Output of a DFT surrogate for real and hypothetical materials.

With ML-r²SCAN, we obtain for Sc4Ir3Li (R-3m) an interband part of Im ε(ω) at a photon energy of 2 eV of 15.